Output of a DFT surrogate for known or invented materials (not calculations)

Sr4In17CuAg6Sn3 (P4mm, no. 99) by ML-r2SCAN -> ratio of bulk modulus to shear modulus 2.81